Estimated by a model fitted to DFT

HfO2 in Pca21, complex of a calcium atom occupying a hafnium site and a hydrogen atom at an interstitial site | ML-HSE06 | binding energy evaluated at the conduction band's bottom: 0.15 eV
α-Al2O3, Si on the Al sublattice paired with the Si-on-Al substitution at nearest-neighbour distance | ML-estimated HSE06 | binding energy, neutral complex from neutral partners: 2.34 eV
C in Fd-3m, chlorine atom at an interstitial site beside arsenic substituting for carbon | ML-HSE06 | binding energy (positive if they attract) (As_C(+1) + Cl_i(0) → As_C–Cl_i(+1)): 0.06 eV
bulk 2H-WSe2, substitutional Ta on the W sublattice next to Ta at a W site | ML-predicted HSE06 | binding energy in the neutral charge state: -0.15 eV
bulk 2H-MoS2, nearest-neighbor pair of substitutional niobium on the molybdenum sublattice and sodium substituting for molybdenum | ML-estimated HSE06 | binding energy in the neutral charge state: 0.29 eV
4H-SiC, Sc_Si-Fe_i pair | surrogate HSE06 | binding energy of the complex formed via Sc_Si(-1) + Fe_i(0) → Sc_Si–Fe_i(-1): 0.47 eV
wurtzite AlN, Ca on Al's site next to interstitial N | ML-estimated HSE06 | binding energy (positive if they attract) (Fermi level at the valence band's top): 1.21 eV
rutile GeO2 in P42/mnm, Ca substituting for Ge next to F substituting for O | estimated HSE06 | charge-conserving binding energy for Ca_Ge(-2) + F_O(+1) → Ca_Ge–F_O(-1): 1.5 eV
zinc-blende BAs, C at a site normally held by As as a nearest neighbour of the P-on-B substitution | ML-estimated HSE06 | binding energy (attraction positive) for C_As(-1) + P_B(0) → C_As–P_B(-1): 0.92 eV
wurtzite GaN, complex of manganese substituting for gallium and phosphorus at a nitrogen site | ML-predicted HSE06 | binding energy (positive if they attract) (between neutral defects): 0.64 eV
sphalerite-type CdTe, B on Cd's site next to interstitial Co | ML-predicted HSE06 | complex binding energy, B_Cd(+1) + Co_i(+1) → B_Cd–Co_i(+2): -0.2 eV
diamond-cubic Ge in Fd-3m, interstitial Be next to interstitial Na | ML-HSE06 | energy gain upon Be_i(0) + Na_i(+1) → Be_i–Na_i(+1): 0.46 eV
monoclinic ZrO2, nearest-neighbor pair of interstitial iron and calcium substituting for zirconium | ML-predicted HSE06 | binding energy for Ca_Zr(0) + Fe_i(+3) → Ca_Zr–Fe_i(+3): 0.46 eV
cassiterite (SnO2), Hf_Sn substitutional defect next to Cu on the Sn sublattice | ML-estimated HSE06 | binding energy (positive if they attract) (between neutral defects): 0.49 eV
cubic ZnS, substitutional Al impurity at the Zn site paired with a vanadium interstitial defect | ML-estimated HSE06 | pair binding energy (energy cost of separating the pair) for E_F at the VBM: -0.91 eV
beta-Si3N4, complex formed by a vanadium interstitial and a lithium interstitial | ML-predicted HSE | E_bind (Li_i⁻ + vanadium_i⁰ ⇌ (Li_i–vanadium_i)⁻, positive means attraction): 1.58 eV
silicon, Ag_Si-Ni_i complex | estimated HSE06 | energy released by the reaction Ag_Si(-1) + Ni_i(0) → Ag_Si–Ni_i(-1): 0.9 eV
zinc-blende GaAs, Ga on As's site next to Na on Ga's site | ML-predicted HSE06 | neutral binding energy: 1.44 eV
rhombohedral LaAlO3 in R-3c, Be-on-La substitution adjacent to substitutional K on the La site | ML-estimated HSE06 | binding energy for Be_La(0) + K_La(-1) → Be_La–K_La(-1): 1.11 eV
zinc-blende GaP, Te_P-Y_Ga pair | ML-predicted HSE06 | complex binding energy with E_F at mid-gap: -0.01 eV
cubic Y2O3 in Ia-3, Ca substituting for Y paired with interstitial Cu at nearest-neighbour distance | ML-estimated HSE06 | charge-conserving binding energy for Ca_Y(-1) + Cu_i(+2) → Ca_Y–Cu_i(+1): 0.89 eV
α-quartz SiO2 in P3221, F on O's site next to Y on Si's site | ML-predicted HSE06 | complex binding energy, F_O(+1) + Y_Si(0) → F_O–Y_Si(+1): 1.88 eV
SiGe, ordered as zinc blende (the real alloy is random), Pt_Ge-K_i complex | estimated HSE06 | binding energy for all-neutral constituents: 1.04 eV
InGaZnO4 in P2/m, Ca on In's site next to S on O's site, an ordered alloy | ML-predicted HSE06 | binding energy in the neutral charge state: 0.92 eV
cubic BN, 1NN complex of one Mg atom in place of a host B atom with an interstitial Fe atom | ML-predicted HSE06 | binding energy of the -1 complex: 0.68 eV
tetragonal SrTiO3 in I4/mcm, complex of Cu in place of one Sr atom and a Be_i interstitial | estimated HSE06 | binding energy for Cu_Sr(+1) + Be_i(+2) → Cu_Sr–Be_i(+3): 0.64 eV
bulk 2H-WS2, complex of the Ti-on-W substitution and Ta occupying one W site at nearest-neighbour separation | ML-HSE06 | energy gain upon Ta_W(-1) + Ti_W(0) → Ta_W–Ti_W(-1): -0.05 eV
HfSiO4 in I41/amd, vacant hafnium site paired with interstitial cobalt | ML-estimated HSE06 | energy gain upon v_Hf(-1) + Co_i(+2) → v_Hf–Co_i(+1): 4.88 eV
wurtzite ZnO in P63mc, Zr on Zn's site next to interstitial Be | estimated HSE06 | energy gain upon Zr_Zn(+2) + Be_i(+2) → Zr_Zn–Be_i(+4): -1.77 eV
β-Ga2O3, nearest-neighbor pair of silicon substituting for gallium and barium replacing a gallium atom | surrogate HSE06 | binding energy (positive if they attract) (Fermi level at the host's own trapped hole's level): 0.17 eV